Output of a DFT surrogate for real and hypothetical materials:

Sr4Ca3Ag4PtAu3 in P3m1 | ML-r2SCAN | universal anisotropy index 0.241
CaYAl3Ir2 in P1 | ML-r2SCAN | universal anisotropy index 0.87
CaIrSc in Imma | ML-r2SCAN | universal anisotropy index 0.87
MgMn4Zn2Ga in P4/mmm | ML-r2SCAN | universal anisotropy index 2.32
Ga4Si3AgBi2Pd2Pt3 in P3 | ML-r2SCAN | universal anisotropy index 0.89
Hf3PdGe3 in C2/m | ML-r2SCAN | universal anisotropy index 0.51
ordered Cs0.5Li1.5O in Ibam | ML-r2SCAN | universal anisotropy index 3.1
Ba2SrAlC6F6 in P2/m | ML-r2SCAN | universal anisotropy index 2.73
Th3Fe14Be in P-62m | ML-r2SCAN | universal anisotropy index 0.140
Ni2GeZn6 in I-42m | ML-r2SCAN | universal anisotropy index 0.79
Nb2Fe3Ru3 in Fm-3m | ML-r2SCAN | universal anisotropy index 0.145
Mg3Ta2Co5Pt12Rh in F222 | ML-r2SCAN | universal anisotropy index 0.39
MnSiB6 in Cmce | ML-r2SCAN | universal anisotropy index 0.38
ScFeV4 in Pmma | ML-r2SCAN | universal anisotropy index 0.33
S3NiAl3Sb2 in P-62m | ML-r2SCAN | universal anisotropy index 2.52
Se3ZrIr4 in P4/mmm | ML-r2SCAN | universal anisotropy index 3.2
La7Sc7Ni3MoPt16 in P4/mmm | ML-r2SCAN | universal anisotropy index 0.275
Sn3Cd in P1 | ML-r2SCAN | universal anisotropy index 0.96
La2Zn15In2 in R-3m | ML-r2SCAN | universal anisotropy index 0.059
K2NaAl3H15N3 in C2/c | ML-r²SCAN+rVV10 | universal anisotropy index 1.16
Co2TbTe3 in Pm | ML-r2SCAN | universal anisotropy index 0.65
Ga3NiRu2 in P4/mmm | ML-r2SCAN | universal anisotropy index 0.133
BaGa2GeO6 in P1 | ML-r2SCAN | universal anisotropy index 1.49
Ge6SeS2O21 in Pmn21 | ML-r²SCAN+rVV10 | universal anisotropy index 3.0